## Na2V3O8 (P1)
ML-r²SCAN+U and HSE06 results
elastic constant C44: 26.2 GPa

## C14H18I2N2 (P21/c, no. 14)
ML-r²SCAN+rVV10 results
elastic constant C44: 5.0 GPa

## CsAcTe2F6 (Pnma, no. 62)
ML-r²SCAN+rVV10 results
elastic constant C44: 15.0 GPa

## Bi2AsSe4 (C2/m, no. 12)
ML-r²SCAN+rVV10 results
elastic constant C44: 12.8 GPa

## HfZnTeS3O3 (P2, no. 3)
ML-r2SCAN meta-GGA results
elastic constant C44: 20.3 GPa

## Sc2AuMn16 (R3m, no. 160)
ML-r2SCAN meta-GGA results
elastic constant C44: 57.0 GPa

## Dy2W2O7 (Fd-3m)
ML-r2SCAN meta-GGA results
elastic constant C44: 92.5 GPa

## Co3Al2Si3 (P-1, no. 2)
ML-r2SCAN meta-GGA results
elastic constant C44: 91.9 GPa